Surrogate-model predictions

zinc-blende BAs, interstitial carbon (C_{i}) diffusion, +2 charge state / ML-DFT (r2SCAN) / migration barrier 1.2 eV
WC-type TaN, vacancy-mediated silver diffusion on the nitrogen sublattice / ML-estimated DFT (r2SCAN) / migration barrier 5.06 eV